F-43m AlSb(110) on P63mc ZnO(11-20) by ML-r²SCAN+rVV10 with HSE06 band edges → VBM of the film relative to the substrate 2.26 eV
As2Te3(100)/Sr3Ti2O7(001) by ML-r²SCAN+rVV10 with HSE06 band edges → VBM of the film relative to the substrate 0.60 eV
SnO2(110)/YI3(0001) by ML-r²SCAN+rVV10 with HSE06 band edges → VBM of the film relative to the substrate -2.18 eV
P42/mnm ZnF2(101) on Ia-3 Lu2O3(110) by ML-r²SCAN+rVV10 with HSE06 band edges → VBM of the film relative to the substrate -1.89 eV
Li2ZrF6(10-10)/Si(111) by ML-r²SCAN+rVV10 with HSE06 band edges → VBM of the film relative to the substrate -6.31 eV
P63mc CdS(11-20) on Fm-3m CaF2(111) by ML-r²SCAN+rVV10 with HSE06 band edges → VBM of the film relative to the substrate 3.52 eV
CaMg2N2(0001)/CuGaS2(101) by ML-r²SCAN+rVV10 with HSE06 band edges → VBM of the film relative to the substrate 0.41 eV
InSb(111)A/Ca3As4(010) [Fdd2] by ML-r²SCAN+rVV10 with HSE06 band edges → VBM of the film relative to the substrate 0.45 eV
P42/ncm AuBr(001) on Pm-3m BaSnO3(110) by ML-r²SCAN+rVV10 with HSE06 band edges → VBM of the film relative to the substrate 1.69 eV
GaSb(110)/FeSe2(001), coincidence cell 3 by ML-r²SCAN+rVV10 with HSE06 band edges → VBM of the film relative to the substrate 0.64 eV
ScPtSb(110)/InN(10-10) by ML-r²SCAN+rVV10 with HSE06 band edges → VBM of the film relative to the substrate 1.56 eV
P-3m1 CaMg2Sb2(0001) on R-3m Ba3Nb2O8(0001) by ML-r²SCAN+rVV10 with HSE06 band edges → VBM of the film relative to the substrate 4.69 eV
NaLuS2(10-11)/CdP2(100) by ML-r²SCAN+rVV10 with HSE06 band edges → VBM of the film relative to the substrate -1.24 eV
TbNiSb(110)/PbBr2(001) by ML-r²SCAN+rVV10 with HSE06 band edges (remark: 4f levels left out) → VBM of the film relative to the substrate 2.93 eV
LaOBr(001)/Na2S5(110) by ML-r²SCAN+rVV10 with HSE06 band edges → VBM of the film relative to the substrate -2.36 eV
Fm-3m PbS(100) on Fd-3m CoAl2O4(100) by ML-r²SCAN+rVV10 with HSE06 band edges → VBM of the film relative to the substrate 1.94 eV